Estimates, from a fitted model

compound | ML-estimated forbidden gap [eV]
SrFSb0.04Bi0.96S2 | 1.1
Mg0.83Sn0.17S | 2.8
O6SmSr2Ta | 4.4
Cs3Yb2Br9 | 3.2
Na3Y3CdHg3Te10 | 1.4
Mg3ZnSn3Se10 | 1.7
Fm-3m Pb0.92Sr0.08Te0.45Se0.35S0.2 | 0.45
Sr3Bi0.99Sb0.01N | 0.9
Er1.8Pr0.2Hf3O12 | 4.3
MnPbF4 | 5.2
Bi0.46Sb1.54Se2.59S0.41 | 1.0
Bi2HoCrO6 (P21/c, No. 14) | 1.8
SrTl2Mo2O8 (R-3m, No. 166) | 3.7
Li2GeAl2Se6 | 2.8
LaSeBr | 2.9
KGaTe2 | 1.6
Sr3Lu2Co2H4O11 | 2.3
Ho2FCN3 | 4.0
K2MgTe2 (Ibam, No. 72) | 3.2
In0.97Ga0.03Sb | 0.22
MoBr3N | 1.6
Cs3Sc2Br9 (R-3c, No. 167) | 4.1
LiTiAg3Se4 | 1.7
Ga0.88Hg0.12Sb0.9Te0.1 | 0.59
NaCa0.97Mg0.03P | 1.9
Ga3Si2Ag3Ge3O16 | 3.7
ScBi2IO4 | 2.1
KP0.96As0.04PbSe4 | 1.9
BaCuGeH2Se5 | 2.0
Mn0.4Zn0.6SiN2 | 3.9
CuSbSe2.07PbS0.93 | 1.0
Na7Ag3SnPAs3 | 1.0